{"formula": "WCr", "sg": "Cmmm", "case": "Cr and W on each other's sites, charge: 0", "xc": "ML-r2SCAN", "formation energy of a close antisite pair [eV]": 0.12}
{"formula": "Ga3MnSr", "sg": "I-4m2", "case": "Sr_Ga–Ga_Sr double antisite, charge: 0", "xc": "ML-r2SCAN", "formation energy of a close antisite pair [eV]": 3.37}
{"formula": "Ni7Sr6Sb2P2O25", "sg": "P2_12_12_1", "case": "Sb_Ni–Ni_Sb double antisite, charge: 0", "xc": "ML-r2SCAN+U", "formation energy of a close antisite pair [eV]": 1.79}
{"formula": "NiCrCa2O6", "sg": "P2_1/c", "case": "Cr_Ni–Ni_Cr double antisite, charge: 0", "xc": "ML-r2SCAN+U", "formation energy of a close antisite pair [eV]": 0.69}
{"formula": "BaSb4Te7", "sg": "P-3m1", "case": "Ba_Sb–Sb_Ba double antisite, charge: 0", "xc": "ML-r2SCAN+rVV10", "formation energy of a close antisite pair [eV]": 0.94}
{"formula": "Ba4Bi2O9", "sg": "P-3c1", "case": "Bi_Ba–Ba_Bi double antisite, charge: 0", "xc": "ML-r2SCAN", "formation energy of a close antisite pair [eV]": 1.68}
{"formula": "Al13Zn3", "sg": "R3c", "case": "Al_Zn–Zn_Al double antisite, charge: 0", "xc": "ML-r2SCAN", "formation energy of a close antisite pair [eV]": -0.04}
{"formula": "Ga3Sr8Ge6", "sg": "P2/m", "case": "Ga_Sr–Sr_Ga double antisite, charge: 0", "xc": "ML-r2SCAN", "formation energy of a close antisite pair [eV]": 2.52}
{"formula": "V4AlMn3Te12", "sg": "P-1", "case": "single Al ↔ V site swap, charge: 0", "xc": "ML-r2SCAN+rVV10", "formation energy of a close antisite pair [eV]": 0.47}
{"formula": "Mn5OSr4", "sg": "Immm", "case": "Sr_O–O_Sr double antisite, charge: 0", "xc": "ML-r2SCAN", "formation energy of a close antisite pair [eV]": 4.62}
{"formula": "InZn2Sc2", "sg": "P4/mbm", "case": "In_Zn–Zn_In double antisite, charge: 0", "xc": "ML-r2SCAN", "formation energy of a close antisite pair [eV]": 0.56}
{"formula": "BiMg2BN2O10", "sg": "P21/m", "case": "Bi and Mg on each other's sites, charge: 0", "xc": "ML-r2SCAN+U", "formation energy of a close antisite pair [eV]": 1.83}